Estimates, from a fitted model

compound | ML-estimated average atomic volume [Å³]
BaMgTi3ZnO9, 11.70
Ba2BHN2, 18.76
Rb2LuPb4BrO10, 18.32
CaNiO3, 10.51
La3GaWO9, 13.05
Rb3InAs2 (#14), 37.1
Ta0.1P0.9SeCl9, 27.8
CsInC2N2, 23.1